Estimates, from a fitted model

The tabulated ML-estimated band-gap energy of Co0.5Ca2.5Ga3SbGe2O14 is 3.0 eV.